Estimated by a model fitted to DFT

1. Al(001) on NiSi(111) (MnP structure): surrogate r²SCAN+rVV10 (remark: this method has passed no lab check, and failed one on pairs that react) separation work 2.7 J m⁻²
2. Zr9S2(001)/In(110) stack: surrogate r²SCAN+rVV10 ideal work of separation (W_sep) 2.8 J m⁻²
3. Mo3Si(110)/cubic C(110) stack: surrogate r²SCAN+rVV10 (remark: this method failed a lab check: work of separation) ideal work of separation (W_sep) 5 J m⁻²
4. Hf(0001)/SrHg(100) stack: surrogate r²SCAN+rVV10 ideal work of separation (W_sep) 2.4 J m⁻²
5. KGa3(112)/LaOF(100) stack: surrogate r²SCAN+rVV10 ideal work of separation (W_sep) 0.7 J m⁻²
6. Co2Si(101)/MgF2(110) stack: surrogate r²SCAN+rVV10 (remark: this method failed a lab check: work of separation) ideal work of separation (W_sep) 0.7 J m⁻²
7. AlB2-type YSi2(10-10)/Cu2S(101) stack: surrogate r²SCAN+rVV10 (remark: this method failed a lab check: work of separation) ideal work of separation (W_sep) 1.2 J m⁻²
8. ZrSi2(001)/NbP(001) stack: surrogate r²SCAN+rVV10 ideal work of separation (W_sep) 3.7 J m⁻²
9. Ag(111) deposited on MoSi2(101) (molybdenum disilicide structure): surrogate r²SCAN+rVV10 (remark: this method has passed no lab check, and failed one on pairs that react) separation work 2.3 J m⁻²
10. Fm-3m Th(100) on Fd-3m LiZn(100): surrogate r²SCAN+rVV10 ideal work of separation (W_sep) 1.8 J m⁻²
11. Ti4O5(001)/LaRh(010) stack: surrogate r²SCAN+rVV10 ideal work of separation (W_sep) 1.4 J m⁻²
12. In2Ge2O7(110)/YTaO4(010) stack: surrogate r²SCAN+rVV10 ideal work of separation (W_sep) 2.3 J m⁻²
13. NiAl(110) deposited on WO2(111) (tugarinovite structure): surrogate r²SCAN+rVV10 (remark: this method has passed no lab check, and failed one on pairs that react) separation work 2 J m⁻²
14. Fm-3m Th(111) on Pnma PtGe(101): surrogate r²SCAN+rVV10 ideal work of separation (W_sep) 3.2 J m⁻²
15. P4/nmm CuMnAs(001) on Im-3m Ir3Ge7(100): surrogate r²SCAN+rVV10 ideal work of separation (W_sep) 2.6 J m⁻²
16. Ni2B(110)/GaAs(111)B stack: surrogate r²SCAN+rVV10 (remark: this method failed a lab check: work of separation) ideal work of separation (W_sep) 3.1 J m⁻²
17. K2UO4(001)/MgO(100) stack: surrogate r²SCAN+rVV10 ideal work of separation (W_sep) 0.5 J m⁻²
18. TaN(10-11) (P-6m2)/Pt2B(0001) stack: surrogate r²SCAN+rVV10 ideal work of separation (W_sep) 4.6 J m⁻²
19. Tl(10-10)/Ba2ZnBi2(110) stack: surrogate r²SCAN+rVV10 (remark: this method failed a lab check: work of separation) ideal work of separation (W_sep) 0.7 J m⁻²
20. Hf(0001)/YScO3(100) stack: surrogate r²SCAN+rVV10 (remark: this method failed a lab check: work of separation) ideal work of separation (W_sep) 2.4 J m⁻²
21. ScF3(110)/Sb2Se3(101) stack: surrogate r²SCAN+rVV10 ideal work of separation (W_sep) 0.4 J m⁻²
22. BiTaO4(010)/LiF(100) stack: surrogate r²SCAN+rVV10 ideal work of separation (W_sep) 0.2 J m⁻²
23. Ti(0001)/Cu2ZnSiS4(110) stack: surrogate r²SCAN+rVV10 (remark: this method failed a lab check: work of separation) ideal work of separation (W_sep) 2.3 J m⁻²
24. R-3m RbHoSe2(10-11) on I4/m Ga2Te5(101): surrogate r²SCAN+rVV10 ideal work of separation (W_sep) 0.4 J m⁻²
25. Co2MnGa(110)/YPt2(110) stack: surrogate r²SCAN+rVV10 ideal work of separation (W_sep) 3.5 J m⁻²
26. Dy2O2Te(101)/MgTe(10-10) stack: surrogate r²SCAN+rVV10 ideal work of separation (W_sep) 0.6 J m⁻²
27. AgMg(110) deposited on RuO2(100) (rutile structure): surrogate r²SCAN+rVV10 (remark: this method has passed no lab check, and failed one on pairs that react) separation work 2.5 J m⁻²